# Surrogate-model predictions for real and hypothetical materials

RbLi2BO3 [Pnma, No. 62] | ML-HSE | estimated bandgap: 5.91 eV
NaNiHP2O7 [P-1] | ML-HSE | estimated bandgap: 5.88 eV
NaMg8Np3Tl4O14 [Pmmn, No. 59] | ML-HSE | estimated bandgap: 0.72 eV
Cs7Ca4(N3)15 [P-1, No. 2] | ML-GW (G0W0@r2SCAN) | estimated bandgap: 6.65 eV
BeSiN2 [P21, No. 4] | an ML model of an optimally tuned hybrid with spin-orbit coupling | estimated bandgap: 7.20 eV
Rb2TiP2S6 [P21/c, No. 14] | ML-HSE | estimated bandgap: 2.18 eV
intermetallic Y2PdAu3 [Pmm2, No. 25] | ML-HSE | estimated bandgap: 0.00 eV
MgTi3O4N2 [P1, No. 1] | ML-HSE | estimated bandgap: 3.08 eV
rhodium gallium aluminum telluride (RhGaAl4Te6) [Cm, No. 8] | ML-HSE06+D3 | estimated bandgap: 1.37 eV
GaSiF5 [Immm, No. 71] | ML-HSE | estimated bandgap: 5.42 eV
Zn5O4Cl2 [Pnnm] | ML-DD-RSH-CAM with spin-orbit coupling | estimated bandgap: 4.99 eV
ScAsO3 [P6322, No. 182] | ML-DD-RSH-CAM with spin-orbit coupling | estimated bandgap: 5.73 eV